Machine-learning estimates, not calculations

Sb2Se3(100) on top of Na2Se(110); ML-r²SCAN+rVV10; work of separation (WoS) 0.3 J m-2
HoRh(110) on top of Co2AlSi2(11-20); ML-r²SCAN+rVV10; work of separation (WoS) 3.36 J m-2
NbSb2(10-1) on top of PdCu3(100); ML-r²SCAN+rVV10; work of separation (WoS) 2.09 J m-2
Fe3Al(100) on top of SrO(100); ML-r²SCAN+rVV10 (remark: this method failed a lab check: work of separation); work of separation (WoS) 1.34 J m-2